Surrogate-model predictions

When CuS₂(100) on top of NaCl(100) is calculated with surrogate r2SCAN+rVV10 (remark: this method failed a lab check: work of separation), the interface separation energy is 0.35 J/m^2. We ran surrogate r2SCAN+rVV10 on Pd₁₃Te₃(111) on top of LaRh₂(111) and found that its interface separation energy is 3.68 J/m^2. We ran surrogate r2SCAN+rVV10 on P63/mmc RhTe(10-11) on Cmc21 Cs2S3(110) (remark: this method failed a lab check: work of separation) and found that its interface separation energy is 0.65 J/m^2. We ran surrogate r2SCAN+rVV10 on Pna21 ZnGeN2(010) on Pnma NaMgF3(010) and found that its interface separation energy is 1.33 J/m^2. When TiO(201) on top of Al(100) is calculated with surrogate r2SCAN+rVV10, the interface separation energy is 2.05 J/m^2. We ran surrogate r2SCAN+rVV10 on BiTi₈O₇(010) on top of PrBr₃(101̄0) (remark: this method failed a lab check: work of separation) and found that its interface separation energy is 0.58 J/m^2. When NdCd(110) on top of Ag₃Sn(100) is calculated with surrogate r2SCAN+rVV10, the interface separation energy is 1.88 J/m^2. We ran surrogate r2SCAN+rVV10 on KLaO₂(101̄4) on top of YCuS₂(101) and found that its interface separation energy is 0.86 J/m^2. We ran surrogate r2SCAN+rVV10 on TiSi₂(111) [Fddd] on top of ScPd₃(110) and found that its interface separation energy is 3.75 J/m^2. When Pt₃Ge₂(100) on top of Mo₃Si(110) is calculated with surrogate r2SCAN+rVV10, the interface separation energy is 4.17 J/m^2. When monoclinic Ga₂O₃(100) on top of LiZnN(110) is calculated with surrogate r2SCAN+rVV10, the interface separation energy is 0.98 J/m^2. When C2/m TiO(201) on I4/mcm AgAuF4(110) is calculated with surrogate r2SCAN+rVV10 (remark: this method failed a lab check: work of separation), the interface separation energy is 4.33 J/m^2. When K(110) bonded to LiCl(001) is calculated with surrogate r2SCAN+rVV10 (remark: this method failed a lab check: a work of adhesion's change between two substrates), the work of interfacial separation per unit area is 0.33 J/m^2. When SiO₂(100) [P4₁2₁2] on top of Lu₂Ti₂O₇(110) is calculated with surrogate r2SCAN+rVV10, the interface separation energy is 1.84 J/m^2. When Fm-3m TiC(100) on Pm-3m NdCd(100) is calculated with surrogate r2SCAN+rVV10, the interface separation energy is 2.18 J/m^2. When RuO₂(100) on top of LaNi₂(111) is calculated with surrogate r2SCAN+rVV10, the interface separation energy is 3.65 J/m^2.